Surrogate-model predictions

Within surrogate HSE06, a Li–H defect pair (Li_{Ti}–Hᵢ) in anatase titanium(IV) oxide (I4₁/amd, tetragonal) (remark: shallow levels aren't counted) is found to have a (2+/+) thermodynamic transition level above the valence band edge of 0.9 eV.
An Al–Na defect pair (Al_{Zn}–Na_{Ga}) in indium gallium zinc oxide (InGaZnO₄) (P2/m, monoclinic) (an ordered alloy) was studied in surrogate HSE06 (remark: shallow levels aren't counted), where its (+/0) thermodynamic transition level above the valence band edge equals 0.4 eV.
C on N's site next to Zn on Al's site in wurtzite AlN (P63mc) was studied in estimated HSE06 (remark: shallow levels aren't counted), where its (2+/0) thermodynamic transition level above the valence band edge equals 1.11 eV.
A Fe–vacancy defect pair (Fe_{Si}–V_{O}) in low quartz (silicon(IV) oxide) was studied in ML-estimated HSE06 (remark: shallow levels aren't counted), where its (2+/+) thermodynamic transition level above the valence band edge equals 0.07 eV.
Ga on O's site next to N on O's site in hexagonal La2O3 (P-3m1) was studied in surrogate HSE06 (remark: shallow levels aren't counted), where its (2+/0) thermodynamic transition level above the valence band edge equals 3.04 eV.
Within ML-predicted HSE06, a Sb–Co defect pair (Sb_{Mg}–Coᵢ) in magnesium monoxide (MgO) (Fm-3m, cubic) (remark: shallow levels aren't counted) is found to have a (-/2-) thermodynamic transition level above the valence band edge of 6.13 eV.
Within surrogate HSE06, an As–Cd defect pair (As_{In}–Cd_{In}) in cubic indium monophosphide (F-43m, cubic) (remark: shallow levels aren't counted) is found to have an acceptor ionization energy (0/-) of 1.18 eV.
A Sr–Te defect pair (Sr_{Sn}–Te_{O}) in tetragonal rutile tin(IV) oxide was studied in estimated HSE06 (remark: shallow levels aren't counted), where its (4+/2+) thermodynamic transition level above the valence band edge equals 0.94 eV.
Se on N's site next to interstitial Li in h-BN (P63/mmc) was studied in ML-HSE06 (remark: shallow levels aren't counted), where its (2+/+) thermodynamic transition level above the valence band edge equals 3.18 eV.
Within surrogate HSE06, a C–Fe defect pair (C_{O}–Fe_{Ga}) in monoclinic gallium sesquioxide (remark: shallow levels aren't counted) is found to have a (-/2-) thermodynamic transition level above the valence band edge of 4.17 eV.
An O–W defect pair (O_{S}–W_{Zn}) in cubic zinc monosulfide was studied in estimated HSE06 (remark: shallow levels aren't counted), where its (2+/+) thermodynamic transition level above the valence band edge equals 1.51 eV.
Within ML-HSE06, a Ga–Y defect pair (Ga_{O}–Y_{Ge}) in α-quartz germanium(IV) oxide (remark: shallow levels aren't counted) is found to have a (4+/2+) thermodynamic transition level above the valence band edge of 1.35 eV.
A C–Cl defect pair (C_{Sb}–Cl_{Sb}) in zincblende gallium(III) antimonide was studied in ML-estimated HSE06 (remark: shallow levels aren't counted), where its acceptor ionization energy (0/-) equals 0.59 eV.
La on Al's site next to Ta on Al's site in α-Al2O3 (R-3c) was studied in ML-predicted HSE06 (remark: shallow levels aren't counted), where its (+/0) thermodynamic transition level above the valence band edge equals 5.8 eV.
Within ML-estimated HSE06, a Mn–Y defect pair (Mn_{Ga}–Y_{Ga}) in hexagonal gallium mononitride (remark: shallow levels aren't counted) is found to have an acceptor ionization energy (0/-) of 1.76 eV.
Within surrogate HSE06, Ag on Zr's site next to Ga on Zr's site in monoclinic ZrO2 (P21/c) (remark: shallow levels aren't counted) is found to have a (3-/4-) thermodynamic transition level above the valence band edge of 2.25 eV.
A Cl–Ga defect pair (Cl_{C}–Ga_{C}) in cubic diamond (carbon) was studied in ML-predicted HSE06 (remark: shallow levels aren't counted), where its acceptor ionization energy (0/-) equals 4.49 eV.
Within estimated HSE06, a Cd–Mn defect pair (Cd_{Si}–Mnᵢ) in beta-trisilicon tetranitride (P6₃/m, hexagonal) (remark: shallow levels aren't counted) is found to have a (+/0) thermodynamic transition level above the valence band edge of 1.08 eV.
Within estimated HSE06, a Cd-on-Hf substitution adjacent to interstitial vanadium in hafnium(IV) oxide (HfO₂) (Pca2₁, orthorhombic) (remark: shallow levels aren't counted) is found to have a (2-/3-) thermodynamic transition level above the valence band edge of 5.25 eV.
A Cu–vacancy defect pair (Cu_{Be}–V_{Be}) in wurtzite beryllium monoxide (P6₃mc, hexagonal) was studied in ML-HSE06 (remark: shallow levels aren't counted), where its acceptor ionization energy (0/-) equals 1.87 eV.
A Hf–Si defect pair (Hf_{W}–Si_{W}) in 2H-tungsten(IV) sulfide was studied in ML-HSE06 (remark: shallow levels aren't counted), where its (2-/3-) thermodynamic transition level above the valence band edge equals 1.32 eV.
Within ML-estimated HSE06, an As–vacancy defect pair (As_{B}–V_{As}) in zincblende boron monoarsenide (remark: shallow levels aren't counted) is found to have an acceptor ionization energy (0/-) of 1.54 eV.
A C–Cd defect pair (C_{O}–Cd_{Ce}) in ceria (ceric oxide) (Fm-3m, cubic) was studied in ML-HSE06 (remark: shallow levels aren't counted), where its (0/2-) thermodynamic transition level above the valence band edge equals 2.85 eV.
A C–S defect pair (C_{In}–S_{O}) in c-diindium trioxide was studied in ML-predicted HSE06 (remark: shallow levels aren't counted), where its (3+/+) thermodynamic transition level above the valence band edge equals 1.49 eV.
A La–Be defect pair (La_{Hf}–Beᵢ) in hafnium zirconate (HfZrO₄) (Pc, monoclinic) (an ordered alloy) was studied in surrogate HSE06 (remark: shallow levels aren't counted), where its (-/3-) thermodynamic transition level above the valence band edge equals 5.35 eV.
Within surrogate HSE06, an In–vacancy defect pair (In_{Ga}–V_{P}) in zincblende gallium monophosphide (F-43m, cubic) (remark: shallow levels aren't counted) is found to have a (-/2-) thermodynamic transition level above the valence band edge of 2.01 eV.
Within ML-estimated HSE06, S on O's site next to a vacancy of Sc in cubic Sc2O3 (Ia-3) (remark: shallow levels aren't counted) is found to have a (+/-) thermodynamic transition level above the valence band edge of 2.38 eV.
A Mn–Mn defect pair (Mn_{Mo}–Mnᵢ) in 2H-moly disulfide (P6₃/mmc, hexagonal) was studied in ML-predicted HSE06 (remark: shallow levels aren't counted), where its (2+/+) thermodynamic transition level above the valence band edge equals 0.27 eV.